Estimates, from a fitted model

Columns: ML-estimated enthalpy of formation [eV/atom]; ML-estimated room-temperature thermal conductivity [W/(m K)]; ML-estimated Debye temperature [K]
CdRb2F4, -2.75 1.74 254
Cr2GeH4O10, -1.42 2.25 365
Ga2Y4O9, -3.40 5.8 490
Zn6S5Br2, -1.01 1.97 257
NiCr4ZnO8 (F-43m), -2.20 7.2 577
K2SiBr6, -1.44 0.54 141
MgRbBr3, -1.96 0.72 167
CoLa, -0.09 9.7 177